Estimates for ideal, clean interfaces

1. R-3m KTbS2(10-14) on Pnma LaYO3(001): ML-r2SCAN+rVV10 ideal work of separation (W_sep) 0.96 J/m2
2. Pnma GeS(100) on top of P6₃/mmc SrCuAs(0001): ML-r2SCAN+rVV10 ideal work of separation (W_sep) 0.83 J/m2
3. P2₁/m NbSe₃(001) on top of P-62m Pt₂Ge(10-10): ML-r2SCAN+rVV10 ideal work of separation (W_sep) 1.16 J/m2
4. P4/mmm Ba₂Nb₅O₉(001) on top of P-6m2 MoP(0001): ML-r2SCAN+rVV10 ideal work of separation (W_sep) 2.36 J/m2
5. Fd-3m LaNi₂(111) on top of I4/mmm Cs₂HgO₂(001): ML-r2SCAN+rVV10 (remark: this method failed a lab check: work of separation) ideal work of separation (W_sep) 0.79 J/m2
6. P4/nmm PrOCl(001) on P63mc BeO(11-20): ML-r2SCAN+rVV10 ideal work of separation (W_sep) 0.31 J/m2
7. Fm-3m GdSb(100) on top of Pnnm PtGe₂(110): ML-r2SCAN+rVV10 ideal work of separation (W_sep) 1.41 J/m2
8. P6₃/mmc Lu(10-11) on top of P6₃/mmc Ti₃AlC₂(0001): ML-r2SCAN+rVV10 ideal work of separation (W_sep) 3.07 J/m2